Ba2NaPd4Sb3 (P-4m2) by ML-r²SCAN+rVV10 => ρ0λ product 21.5 ×10⁻¹⁶ Ω m²
HoRh3C (Pm-3m, cubic) by ML-r2SCAN => ρ0λ product 80 ×10⁻¹⁶ Ω m²